According to ML-r2SCAN meta-GGA, a neutral O monovacancy in Sn₂GeIr₉O₂₄ (P2₁/m, No. 11) (O-rich) has a defect formation energy of 2.78 eV.
According to ML-r2SCAN meta-GGA, a neutral Ru monovacancy in RuPdPt₆ (P4/mmm, No. 123) (Ru-rich) has a defect formation energy of 0.46 eV.
According to ML-r2SCAN meta-GGA, a neutral N monovacancy in Y₂Zr₂N₃ (C2/m, No. 12) (N-rich) has a defect formation energy of 4.45 eV.
According to ML-r2SCAN+D4, a neutral Y monovacancy in Si₂SbY₃ (P3̄m1, No. 164) (Y-rich) has a defect formation energy of 4.47 eV.
At the ML-r2SCAN meta-GGA level, a neutral Pd vacancy in Mn2Pd6Sb (C2/m) (Pd-rich) shows a defect formation energy of 1.04 eV.
According to ML-r2SCAN meta-GGA, a neutral N monovacancy in ZnInHfN₃ (P2₁, No. 4) (N-rich) has a defect formation energy of 2.34 eV.
According to ML-r2SCAN+rVV10, a neutral S monovacancy in HgCd₄S₅ (R3m, No. 160) (S-rich) has a defect formation energy of 1.70 eV.
According to ML-r2SCAN meta-GGA, a neutral Si vacancy in CaSi2 (R-3m) (Si-rich) has a defect formation energy of 2.07 eV.